Machine-learning estimates, not calculations

formula, theory, remark, ideal work of separation [J m-2]
ditantalum silicide (112)/indium oxyfluoride (100) stack, ML-estimated r2SCAN+rVV10, this method failed a lab check: work of separation, 3.3
tellurium dioxide (110)/strontium cyanamide (11-20) stack, ML-estimated r2SCAN+rVV10, -, 0.97
hafnium digermanide (010)/MgPd(111) stack, ML-estimated r2SCAN+rVV10, -, 2.77
copper germanide (100)/Ti6Ge5(110) stack, ML-estimated r2SCAN+rVV10, -, 3.02
zirconium monosilicide (010)/Ni2In3(0001) stack, ML-estimated r2SCAN+rVV10, -, 1.75
VIr3(100)/strontium titanate (100) stack, ML-estimated r2SCAN+rVV10, this method failed a lab check: work of separation, 3.83
Y2BiO2(101)/Ca3GeO(121) stack, ML-estimated r2SCAN+rVV10, this method failed a lab check: work of separation, 1.51
chromium aluminum carbide (0001)/La4Ti3O12(0001) stack, ML-estimated r2SCAN+rVV10, this method failed a lab check: work of separation, 1.67
beryllium(0001)/bismuth dioxide (111) stack, ML-estimated r2SCAN+rVV10, this method failed a lab check: work of separation, 5.23
zinc aluminum selenide (100)/cesium lead chloride (100) stack, ML-estimated r2SCAN+rVV10, -, 0.26
thulium(0001)/V6Si5(011) stack, ML-estimated r2SCAN+rVV10, -, 3.4
NbIr3(100)/calcium orthogermanate (100) stack, ML-estimated r2SCAN+rVV10, this method failed a lab check: work of separation, 1.24
Co2FeAl(100)/Y3Ge5(011) stack, ML-estimated r2SCAN+rVV10, -, 3.79
magnesium bismuthate (100)/silver oxide (100) stack, ML-estimated r2SCAN+rVV10, -, 1.66
P42/mnm MgF2(110) on F-43m LiZnN(100), ML-estimated r2SCAN+rVV10, -, 0.6
Mo3Te4(10-11)/lutetium titanate (100) stack, ML-estimated r2SCAN+rVV10, this method failed a lab check: work of separation, 0.92
magnesium cyanamide (11-20)/rhombohedral gallium oxide (01-12) stack, ML-estimated r2SCAN+rVV10, -, 1.14
P63/mmc GaS(0001) on P3221 SiO2(10-10), ML-estimated r2SCAN+rVV10, -, 0.27
P42/mnm FeF2(110) on P3221 SiO2(10-11), ML-estimated r2SCAN+rVV10, -, 1.74
Cu3Sn(001)/IrGe(011) stack, ML-estimated r2SCAN+rVV10, -, 2.28
osmium(0001)/Hf-terminated strontium hafnate (010), ML-estimated r2SCAN+rVV10, this method failed a lab check: a work of adhesion's change between two substrates, 1.65
tantalum monoboride (010)/molybdenum diphosphide (010) stack, ML-estimated r2SCAN+rVV10, -, 3.86
copper(II) sulfide (0001)/cesium lead fluoride (110) stack, ML-estimated r2SCAN+rVV10, this method failed a lab check: work of separation, 0.43
ThRh3(100)/lead iodide (0001) [4H polytype] stack, ML-estimated r2SCAN+rVV10, this method failed a lab check: work of separation, 1.52
Pm-3m MgAg(111) on Fm-3m AcH2(111), ML-estimated r2SCAN+rVV10, -, 1.39
calcium magnesium nitride (0001)/magnesium silicon arsenide (100) stack, ML-estimated r2SCAN+rVV10, -, 1.53
chromium(100)/neodymium antimonide (100) stack, ML-estimated r2SCAN+rVV10, -, 1.75
FeCo(110)/niobium(110) stack, ML-estimated r2SCAN+rVV10, -, 4.94
Rh(001) on Ti-ended Ti3SiC2(0001) (312 MAX structure), ML-estimated r2SCAN+rVV10, "this method has passed no lab check, and failed one on pairs that react", 6.35
silver(111)/polar orthorhombic hafnia-type zirconia(100), ML-estimated r2SCAN+rVV10, this method failed a lab check: a work of adhesion's change between two substrates, 0.73
tungsten carbide (10-10)/terbium arsenide (100) stack, ML-estimated r2SCAN+rVV10, -, 2.26
P6/mmm ZrB2(0001) on P6/mmm LaCu2(10-11), ML-estimated r2SCAN+rVV10, -, 4.07